Surrogate-model predictions

Fm-3m LaBi(100) on Im-3m V(110) by ML-r2SCAN+rVV10 -> work of separation 2.11 J/m²
C2/m MnPS3(001) covered by P6_3/mmc Pt2Si3(0001) by ML-r2SCAN+rVV10 (remark: this method failed a lab check: work of separation) -> work of separation 0.67 J/m²
P6_3/mmc CrSb(10-10) covered by Pm-3m BaNbO3(110) by ML-r2SCAN+rVV10 -> work of separation 1.41 J/m²
Ibam V6Si5(011) covered by Cmcm Pd3Te2(010) by ML-r2SCAN+rVV10 -> work of separation 3 J/m²
P6/mmm YB2(10-11) on I4/mmm VNi3(001) by ML-r2SCAN+rVV10 -> work of separation 3.79 J/m²
P6/mmm LaGa2(10-12) covered by C2/m CuAl(11-2) by ML-r2SCAN+rVV10 -> work of separation 2.11 J/m²
Pm-3m CoGa(110) on I4/mmm SrGa4(112) by ML-r2SCAN+rVV10 -> work of separation 1.98 J/m²
I4/mmm TaNi2(001) on I4/mmm Cs2HgO2(001) by ML-r2SCAN+rVV10 (remark: this method failed a lab check: work of separation) -> work of separation 0.57 J/m²